Surrogate-model predictions

Calculations on Fm-3m TiC(100) on Fm-3m Cs2TeBr6(100) with surrogate r2SCAN+rVV10 (remark: this method failed a lab check: work of separation) yield a separation work of 0.18 J/m^2.